Rough figures, taken from calculations and perturbed at random.

With the approximate HSE06 + spin-orbit coupling functional, the valence band lineup (In0.4375Ga0.5625As0.0625P0.9375 measured from GaAs0.375P0.625) for In0.4375Ga0.5625As0.0625P0.9375/GaAs0.375P0.625 on GaAs0.375P0.625(001) works out to about -0.05 eV.
The valence band lineup (Ge measured from Si0.53125Ge0.40625Sn0.0625) that approximate HSE06 + spin-orbit coupling assigns to Ge/Si0.53125Ge0.40625Sn0.0625 on Si0.25Ge0.75(001) is 0.28 eV.
For Zn0.8125Cd0.1875S/ZnS on Zn0.8125Cd0.1875S(110), we find the approximate HSE06 + spin-orbit coupling valence band lineup (Zn0.8125Cd0.1875S measured from ZnS) to be about 0.2 eV.
Approximate HSE06 + spin-orbit coupling valence band lineup (MgSe measured from MgS0.5625Te0.4375) for the MgSe–MgTe0.4375S0.5625 heterointerface grown on InP(110): about -0.7 eV.
Density functional theory with approximate dielectric-dependent hybrid + spin-orbit coupling puts the valence band lineup (PbSn0.5Ti0.5O3 measured from Ba0.5Pb0.5TiO3) for the PbTi0.5Sn0.5O3–Pb0.5Ba0.5TiO3 heterointerface grown on Ba0.5Pb0.5TiO3(001) at 0.08 eV.
In the case of the Zn0.8125Mg0.1875Se0.4375Te0.5625–Al0.6875Ga0.3125As0.375Sb0.625 heterointerface grown on InP(110), the valence band lineup (Zn0.8125Mg0.1875Se0.4375Te0.5625 measured from Al0.6875Ga0.3125As0.375Sb0.625) from approximate HSE06 + spin-orbit coupling is about -0.73 eV.
The short answer is that the approximate HSE06 + spin-orbit coupling valence band lineup (In0.3125Ga0.6875Sb measured from In0.5Al0.5As0.875Sb0.125) for the Ga0.6875In0.3125Sb–In0.5Al0.5As0.875Sb0.125 heterointerface grown on GaSb(110) is 0.69 eV.
In this work, the valence band lineup (ZnSe measured from Zn0.5625Cd0.4375S) for ZnSe/Zn0.5625Cd0.4375S on ZnSe(001) at the approximate HSE06 + spin-orbit coupling level is about 0.67 eV.
The approximate HSE06 + spin-orbit coupling result for the valence band lineup (InP0.9375Sb0.0625 measured from AlP0.3125Sb0.6875) of the InSb0.0625P0.9375–AlSb0.6875P0.3125 heterointerface grown on InP0.9375Sb0.0625(110) is about -0.25 eV.
Here the valence band lineup (Si0.09375Ge0.90625 measured from AlAs) for the Ge0.90625Si0.09375–AlAs heterointerface grown on Ge(110) is given by approximate HSE06 + spin-orbit coupling as 1.0 eV.
